Machine-learning estimates for known or invented materials

[ML-r²SCAN] tetragonal Ra₂InO₃F in P4/nmm: bandgap (r2SCAN, SOC not included) = 2.47 eV
[ML-r²SCAN] BaCdP2O7 in P-1: bandgap (r2SCAN, SOC not included) = 4.57 eV
[ML-r²SCAN] TlTaO2F2 in Cmcm: bandgap (r2SCAN, SOC not included) = 3.53 eV
[ML-r²SCAN] K2U2O7 in P-1: bandgap (r2SCAN, SOC not included) = 2.12 eV
[ML-r²SCAN] monoclinic Rb₄AgAuP₂ in C2/m: bandgap (r2SCAN, SOC not included) = 1.24 eV
[ML-r²SCAN] Zn3P4S3Br3 in Pnma: bandgap (r2SCAN, SOC not included) = 2.55 eV
[ML-r²SCAN] tetragonal LiMgPS₄ in I-4: bandgap (r2SCAN, SOC not included) = 3.28 eV
[ML-r²SCAN] orthorhombic BaSnF₆ in Cmme: bandgap (r2SCAN, SOC not included) = 6.06 eV
[ML-r²SCAN] hexagonal Cs₂Si₁₀H₁₀ in P6₄22: bandgap (r2SCAN, SOC not included) = 2.22 eV
[ML-r²SCAN] tetragonal Cs₂SnTe₃ in P4₂/nmc: bandgap (r2SCAN, SOC not included) = 1.21 eV
[ML-r²SCAN] monoclinic C₁₁H₂₁SrO₇ in P2₁: bandgap (r2SCAN, SOC not included) = 5.49 eV
[ML-r²SCAN] rhombohedral ordered K₀.₅RbNa₀.₅SiTe₃ in R3m: bandgap (r2SCAN, SOC not included) = 1.41 eV
[ML-r²SCAN] triclinic Pb₁₂H₁₆Cl₂N₄O₅ in P-1: bandgap (r2SCAN, SOC not included) = 2.30 eV
[ML-r²SCAN] tetragonal ErMo(CN)₈·4H₂O in P4/nmm (remark: 4f levels left out): bandgap (r2SCAN, SOC not included) = 1.18 eV
[ML-r²SCAN] triclinic KEu(SO₄)₂ in P-1: bandgap (r2SCAN, SOC not included) = 0.78 eV
[ML-r²SCAN] hexagonal Zn₂Ba₃O₈ in P6₃mc: bandgap (r2SCAN, SOC not included) = 2.16 eV
[ML-r²SCAN] H11C4NO2 in P-1: bandgap (r2SCAN, SOC not included) = 5.54 eV
[ML-r²SCAN] RbNaAgP in P21/m: bandgap (r2SCAN, SOC not included) = 1.12 eV
[ML-r²SCAN] trigonal NaCaLaH₆ in P3: bandgap (r2SCAN, SOC not included) = 3.50 eV
[ML-r²SCAN] orthorhombic Ba₂CaBi₂ in Cmc2₁: bandgap (r2SCAN, SOC not included) = 1.27 eV
[ML-r²SCAN] KInGe2O6 in C2/c: bandgap (r2SCAN, SOC not included) = 3.28 eV
[ML-r²SCAN] C11H10I4N2Pd in P-1: bandgap (r2SCAN, SOC not included) = 1.47 eV
[ML-r²SCAN] SrYAgSe3 in P21/m: bandgap (r2SCAN, SOC not included) = 1.26 eV
[ML-r²SCAN] Rb2LiBiBr6 in Fm-3m: bandgap (r2SCAN, SOC not included) = 3.31 eV
[ML-r²SCAN] Cs2Sr2US6 in C2/m: bandgap (r2SCAN, SOC not included) = 1.32 eV
[ML-r²SCAN] monoclinic Ba₃(BF₄)F₅ in P2₁/c: bandgap (r2SCAN, SOC not included) = 7.71 eV
[ML-r²SCAN] Zn2Al2GeO6 in C2/m: bandgap (r2SCAN, SOC not included) = 2.61 eV
[ML-r²SCAN] Si7H4N2F2 in P-1: bandgap (r2SCAN, SOC not included) = 1.97 eV
[ML-r²SCAN] orthorhombic BaNaScSe₃ in Cmcm: bandgap (r2SCAN, SOC not included) = 1.64 eV
[ML-r²SCAN] monoclinic Rb₂ThTe₃ in C2/m: bandgap (r2SCAN, SOC not included) = 2.30 eV
[ML-r²SCAN] triclinic Rb₅USnSbSe₈ in P1: bandgap (r2SCAN, SOC not included) = 0.94 eV
[ML-r²SCAN] rhombohedral ordered Cs₀.₅Rb₀.₃₇₅Na₀.₁₂₅Br in R-3m: bandgap (r2SCAN, SOC not included) = 4.86 eV